README: all listed values are machine-learned estimates of what the stated method would give and should not be cited as calculations or measurements. Some random noise has been added.

Next is interstitial B immediately neighbouring the C interstitial in germanium, where surrogate HSE06 puts the pair binding strength (energy by which the neutral pair lies below its separate neutral constituents) at 3.03 eV.
Within surrogate r2SCAN, the dopant segregation energy (positive if the dopant prefers the semiconductor interior to every interface site) for the C interstitial at the Er (hcp)/Si(110) interface (remark: an idealized interface) comes to -2.5 eV.
Evaluating the complex binding energy (sum of the two neutral formation energies minus that of the neutral pair) for the Br-on-O substitution and the Co-on-Hf substitution in adjacent positions in the monoclinic HfO2 lattice with surrogate HSE06 gives 6.48 eV.
If you need the pair binding energy (neutral charge states, negative if unbound) for the 1NN complex of Al substituting for Si with Ti substituting for Si in 4H-SiC, surrogate HSE06 gives 0.75 eV.
Here the pair binding energy (neutral charge states, negative if unbound) for diamond containing a substitutional S atom and substitutional Ag on the C site as nearest neighbours is given by surrogate HSE06 as 2.6 eV.
At the surrogate HSE06 level, the trapping energy (energy released when the neutral cluster binds one more neutral interstitial) for interstitial Al added to the vacancy-centred C4V cluster in Ge (Fd-3m) is 6.0 eV.
Surrogate r2SCAN puts the bulk-to-interface segregation energy for Ti at an interstitial site at the junction of amorphous AlO1.29N0.14 and Si(001) (remark: an idealized interface; a learned potential made the glass) at about 0.0 eV.
Question: For a pair of adjacent defects in silicon comprising Ta occupying one Si site and the Cu_i defect (remark: all defects neutral), what is the binding energy in surrogate HSE06? Answer: 2.5 eV.
For an overlayer of Au(001) on HfGeO4(001) (scheelite structure) with an amount of S equivalent to 1/2 ML at the buried interface (remark: not checked against measurements), the work of separation (relaxed separated slabs minus the joined interface, per unit area, with the impurity on its preferred side) expected from surrogate r2SCAN is 0.13 J/m2.
For the defect-pair binding energy (all species neutral, positive for attraction) of bulk 2H-WSe2 containing the B-on-W substitution and one H atom in place of a host Se atom as nearest neighbours, surrogate HSE06 yields 1.17 eV.
The surrogate r2SCAN+rVV10 data give the impurity-modified work of separation for Al(111) on MgB-ended aluminium diboride-type MgB2(10-14) with C at a dose of 3.9e14 cm^-2 trapped beneath the film (remark: this method has passed no lab check, and failed one on pairs that react) as 2.1 J/m².
For reference, the surrogate HSE06 binding energy for a single Ge atom replacing Ga in the first coordination shell of Cu occupying one In site in In0.5Ga0.5As, with In and Ga in alternate (001) planes (the real alloy is mostly random) (remark: all defects neutral) is 0.9 eV.
